ML-r2SCAN predicts that IrCaSn4 (P4/mmm, no. 123) has an estimated band gap with spin-orbit coupling of 0.00 eV.
ML-r²SCAN+rVV10 gives Sr3In3Ga3Au17S12 (I-42m, no. 121) an estimated band gap with spin-orbit coupling of 0.02 eV.